Predictions of a model fitted to DFT for materials that may not exist (not first-principles results):

- MnMg₅Ga₂ (space group #38): ML-r²SCAN absorptive part of the interband relative permittivity at 3 eV 11.9
- SrPt₂ZnGa₂ (space group #164): ML-r²SCAN absorptive part of the interband relative permittivity at 3 eV 8.4
- Y₅AgNi₄ (space group #123): ML-r²SCAN absorptive part of the interband relative permittivity at 3 eV 9.3
- YNi₆Zn₆ (space group #71): ML-r²SCAN absorptive part of the interband relative permittivity at 3 eV 11.2
- NbPd (space group #221): ML-r²SCAN absorptive part of the interband relative permittivity at 3 eV 12.7
- FeCu₇B₇Pt₁₇ (space group #25): ML-r²SCAN absorptive part of the interband relative permittivity at 3 eV 13.6
- SrMgPt₂Zn (space group #119): ML-r²SCAN absorptive part of the interband relative permittivity at 3 eV 11.4
- Y₂Zr₁₂Ni₅ (space group #166): ML-r²SCAN absorptive part of the interband relative permittivity at 3 eV 15.2
- YPdCuP₂ (space group #119): ML-r²SCAN absorptive part of the interband relative permittivity at 3 eV 13.0
- YCu3Si8B2 (space group R-3): ML-r²SCAN absorptive part of the interband relative permittivity at 3 eV 22.2
- LaMg₅In₂ (space group #71): ML-r²SCAN absorptive part of the interband relative permittivity at 3 eV 12.6
- TaTi₂Sb (space group #131): ML-r²SCAN absorptive part of the interband relative permittivity at 3 eV 14.8
- Ca₂Sc₂ZnInAg₂ (space group #216): ML-r²SCAN absorptive part of the interband relative permittivity at 3 eV 9.1
- HfRhPdGe (space group I-4m2): ML-r²SCAN absorptive part of the interband relative permittivity at 3 eV 17.7
- ErHfB₃ (space group #11): ML-r²SCAN absorptive part of the interband relative permittivity at 3 eV 11.1
- In₂IrN (space group #215): ML-r²SCAN absorptive part of the interband relative permittivity at 3 eV 9.9